Estimates for ideal, clean interfaces

[ML-r2SCAN+rVV10] δ-Ni₂Si (001)/C49 zirconium disilicide (010): work of separation = 4.24 J/m²
[ML-r2SCAN+rVV10] cubic LiZn (111)/vacancy-ordered double perovskite cesium zirconium chloride (111) (remark: this method failed a lab check: work of separation): work of separation = 0.42 J/m²
[ML-r2SCAN+rVV10] cubic titanium nitride (100)/cubic lanthanum monotelluride (100): work of separation = 0.85 J/m²
[ML-r2SCAN+rVV10] cubic cobalt disilicide (110)/tetragonal InGaSb₂ (100) [zincblende (110)] (remark: this method failed a lab check: work of separation): work of separation = 1.57 J/m²
[ML-r2SCAN+rVV10] F-43m TiCoSb(110) on Cmm2 V2MoO8(010): work of separation = 2.59 J/m²
[ML-r2SCAN+rVV10] tantalum nitride (10-10) (P-6m2)/tetragonal iron platinum (001): work of separation = 3.39 J/m²
[ML-r2SCAN+rVV10] tantalum nitride (10-11) (P-62m)/orthorhombic lanthanum ferrite (100) (remark: this method failed a lab check: work of separation): work of separation = 2.45 J/m²
[ML-r2SCAN+rVV10] cubic TiIr₃ (100)/monoclinic zirconium triselenide (101) (remark: this method failed a lab check: work of separation): work of separation = 2.89 J/m²
[ML-r2SCAN+rVV10] tetragonal tin (100)/tetragonal Ca₂ZnN₂ (110) (remark: this method failed a lab check: work of separation): work of separation = 1.1 J/m²
[ML-r2SCAN+rVV10] zircon-type calcium chromate (110)/hexagonal molybdenum ditelluride (0001): work of separation = 0.3 J/m²
[ML-r2SCAN+rVV10] cubic calcium sulfide (100)/orthorhombic Te₂SO₇ (010): work of separation = 0.17 J/m²
[ML-r2SCAN+rVV10] tetragonal Cu₂ZnSiTe₄ (110)/orthorhombic barium metaplumbate (001): work of separation = 1.17 J/m²
[ML-r2SCAN+rVV10] I-42d CuInS2(101) on P-3m1 SnSe2(0001): work of separation = 0.27 J/m²
[ML-r2SCAN+rVV10] tetragonal titanium aluminide (101)/cubic beryllium sulfide (110) (remark: this method failed a lab check: work of separation): work of separation = 1.29 J/m²
[ML-r2SCAN+rVV10] orthorhombic ditungsten carbide (010)/cubic rhodium silicide (110): work of separation = 3.87 J/m²
[ML-r2SCAN+rVV10] P63/mcm Hf5Al3N(10-10) on Fm-3m K2Te(110) (remark: this method failed a lab check: work of separation): work of separation = 0.86 J/m²
[ML-r2SCAN+rVV10] rhombohedral copper aluminum oxide (01-12)/zinc-blende zinc telluride (110): work of separation = 0.56 J/m²
[ML-r2SCAN+rVV10] ruthenium (0001) bonded to aluminum fluoride (11−20) (rhombohedral trifluoride type) (remark: this method failed a lab check: a work of adhesion's change between two substrates): work of separation = 0.36 J/m²
[ML-r2SCAN+rVV10] P-3m1 Zr5Te6(10-10) on I4/mmm Ba2PbO4(112) (remark: this method failed a lab check: work of separation): work of separation = 2.49 J/m²
[ML-r2SCAN+rVV10] hexagonal ruthenium (10-10)/orthorhombic CsS (011) (remark: this method failed a lab check: work of separation): work of separation = 1.56 J/m²
[ML-r2SCAN+rVV10] cubic Cu₃Au (100)/rhombohedral germanium telluride (11-20) (remark: this method failed a lab check: work of separation): work of separation = 1.71 J/m²
[ML-r2SCAN+rVV10] I41md NbAs(103) on R-3m RbNdSe2(0001) (remark: this method failed a lab check: work of separation): work of separation = 0.36 J/m²
[ML-r2SCAN+rVV10] R-3m CaGa2As2(11-20) on Fm-3m PbSe(100): work of separation = 0.63 J/m²
[ML-r2SCAN+rVV10] calcium (001) bonded to lanthanum aluminate (11−20) (rhombohedral perovskite type) (remark: this method failed a lab check: a work of adhesion's change between two substrates): work of separation = 1.11 J/m²
[ML-r2SCAN+rVV10] Pm-3m VIr3(100) on Fm-3m Au(110): work of separation = 3.94 J/m²
[ML-r2SCAN+rVV10] monoclinic tantalum diantimonide (001)/rhombohedral Ba₃W₂O₉ (01-12) (remark: this method failed a lab check: work of separation): work of separation = 1.1 J/m²
[ML-r2SCAN+rVV10] tetragonal tin (110)/rhombohedral strontium cyanamide (11-20) (remark: this method failed a lab check: work of separation): work of separation = 0.52 J/m²
[ML-r2SCAN+rVV10] tetragonal ditantalum boride (211)/hexagonal Pt₂Ge (10-10): work of separation = 4.43 J/m²
[ML-r2SCAN+rVV10] PbFCl-type lanthanum fluorosulfide (001)/rhombohedral copper aluminum oxide (01-12): work of separation = 0.59 J/m²
[ML-r2SCAN+rVV10] C2/m CuAl(001) on P6/mmm YCu5(10-10): work of separation = 2.81 J/m²
[ML-r2SCAN+rVV10] hexagonal Nb₅N₆ (0001)/cubic lutetium monosulfide (100): work of separation = 1.37 J/m²
[ML-r2SCAN+rVV10] tetragonal tantalum phosphide (101)/cubic germanium telluride (110) (remark: this method failed a lab check: work of separation): work of separation = 1.59 J/m²